Estimates, from a fitted model

Each compound, then its ML-estimated atomic volume Ω [Å³]
Zn2B5P2H7CO8 | 10.9
C4H6LuFO6 | 10.0
LuGa3Ni2O8 | 10.7
Te15As2W3O15 | 21
Ta2Cd3Fe6O17 | 11.3
Pd2NF (R-3m) | 12.6
Li2Se5S9 (P4/nmm) | 24
TbIn2Pd3 | 18.9